Rough figures, taken from calculations and perturbed at random.

Here the binding energy (positive if they attract) (Al_Zr(-1) + N_O(+5) → Al_Zr–N_O(+4)) for the Al-N pair (Al_Zr–N_O) in HZO (No. 7, compositionally ordered alloy) (remark: the host may rearrange around Al_Zr–N_O(+4); the host may rearrange around N_O(+5); N_O(+5) may not be converged) is given by approximate r²SCAN as about 3.2 eV.
Note that the approximate HSE06 binding energy (positive if they attract) (As_Si(+1) + C_Si(0) → As_Si–C_Si(+1)) for the As-C pair (As_Si–C_Si) in 4H-silicon carbide is -0.2 eV.
The approximate r²SCAN prediction for the binding energy (positive if they attract) (Sn_Hf(0) + Cu_i(+3) → Sn_Hf–Cu_i(+3)) of the Sn-Cu pair (Sn_Hf–Cu_i) in monoclinic hafnia (No. 14) is about 0.23 eV.
With approximate HSE06, the binding energy (positive if they attract) (Fermi level at the conduction band's bottom) for the B-Be pair (B_Al–Be_Al) in wurtzite aluminum nitride (No. 186) is about 0.0 eV.
Property: binding energy (positive if they attract) (C_P(-1) + Si_In(+1) → C_P–Si_In(0)); system: the C-Si pair (C_P–Si_In) in zinc-blende indium phosphide; approximate HSE06 value: 0.7 eV.
Turning to Al on Ga's site next to Sc on Ga's site in wurtzite GaN (P63mc), the approximate r²SCAN binding energy (positive if they attract) (Al_Ga(0) + Sc_Ga(0) → Al_Ga–Sc_Ga(0)) amounts to about -0.5 eV.
With exchange and correlation described by approximate HSE06, the binding energy (positive if they attract) (N_O(0) + Sn_Ga(+1) → N_O–Sn_Ga(+1)) for the N-Sn pair (N_O–Sn_Ga) in IGZO (No. 10, compositionally ordered alloy) is -0.06 eV.
In the case of the Si-H pair (Si_Ga–H_i) in zinc-blende gallium arsenide (No. 216), the binding energy (positive if they attract) (Si_Ga(+1) + H_i(+1) → Si_Ga–H_i(+2)) from approximate HSE06 is about -0.4 eV.
In approximate r²SCAN, the binding energy (positive if they attract) (Ge_Si(0) + C_i(0) → Ge_Si–C_i(0)) associated with the Ge-C pair (Ge_Si–C_i) in diamond cubic silicon is 0.10 eV.
The approximate r²SCAN data give the binding energy (positive if they attract) (Ta_Hf(-4) + Y_Zr(-1) → Ta_Hf–Y_Zr(-5)) for Ta on Hf's site next to Y on Zr's site in HfZrO4 (Pc, an ordered alloy) (remark: some electrons of Ta_Hf–Y_Zr(-5) may be the host's own; Ta_Hf–Y_Zr(-5) may not be converged; some electrons of Ta_Hf(-4) may be the host's own) as -0.11 eV.
